Learned estimates of DFT results for known or invented materials (not first-principles results)

crystal & symmetry & theory & hole effective mass m$_{p}$* [mₑ] \\
\hline
C8H12Cl2N6O4 & C2/c & ML-r2SCAN+rVV10 & 6 \\
Cu$_{3}$Si$_{4}$NiGe$_{2}$Pd$_{2}$O$_{18}$ & #2 & ML-r2SCAN+U & 11 \\